{"compound": "CoSi₂(111) contact to ML BiOCl", "method": "ML-r²SCAN+rVV10", "work of separation without relaxation [J/m²]": 0.3}
{"compound": "BaZnTe2O7", "space_group": "Ama2", "system": "(100) surface", "method": "an ML model of the study of adsorption in HSE06+D4 (starting from r²SCAN's structures)", "E_ads(N) from HSE06+D4 [eV]": 2.8}